Values estimated by a neural network for known or invented materials (not calculations):

[ML-r2SCAN+rVV10] SnPSe3 (P21/m), (001) surface: surface energy = 0.17 J/m²
[ML-r2SCAN with HSE06 band edges] La2O2Se (P-3m1), native La interstitial (remark: further charges may be stable): transition level above valence band (0/-1) = 3.15 eV
[ML-RPBE] VSi2 (Cmcm), (150) surface: adsorption energy of N by RPBE = -0.73 eV
[ML-r2SCAN+rVV10] Ag2IF(H2O) bilayer (remark: this method failed a lab check): work of separation = 0.568 J/m²
[ML-r2SCAN+rVV10] amorphous Ge34Te59Se7 (remark: a learned potential made the glass): formation energy = 0.04 eV/atom
[ML-r2SCAN meta-GGA] ZnGeO3 (Pmma), (001) surface: surface energy = 0.29 J/m²
[ML-r2SCAN+rVV10 with HSE06 band edges] Cu2GeS3 (010) [Cc]/Zn3Mo2O9 (001) [P21/m] interface: valence offset (film less substrate) = 2.31 eV
[ML-DD-RSH-CAM] CaB4S7 (Pmn21), Eu substituting for Ca (remark: further charges may be stable): transition level above valence band (+1/0) = 0.92 eV
[ML-r2SCAN and r2SCAN+rVV10] Sc3Zn4InBi4S16 (Imma): static dielectric constant = 25.4
[an ML model of a dielectric-dependent hybrid + spin-orbit coupling] KxAg1−xTaO3 (x = 0.5)/AgTaO3, (001) orientation, at the in-plane lattice constant of BiSc0.25In0.75O3 (remark: this method failed a lab check): electron barrier from the first layer into the second = 0.03 eV
[ML-r2SCAN meta-GGA] NiIn2Sb3 (C2/c): shear modulus = 24.3 GPa
[ML-r2SCAN meta-GGA] AlSr/SiO2 (remark: a learned potential made the glass; this method failed a lab check): effective work function = 2.87 eV
[ML-r2SCAN+rVV10] HfN (100)/ML ZrS3 junction: unrelaxed work of separation = 3.63 J/m²
[ML-r2SCAN with HSE06 band edges] LaNi3/In2AsP (001) Schottky junction (remark: this method failed a lab check): electron barrier = -0.39 eV
[ML-r2SCAN+rVV10] Al0.7Ta0.3 metallic glass (2.403 g/cm3) (remark: a learned potential made the glass): formation energy = 0.11 eV/atom
[ML-r2SCAN+U] MnK2P2O7 (P21/c), (100) surface: ionization energy = 4.02 eV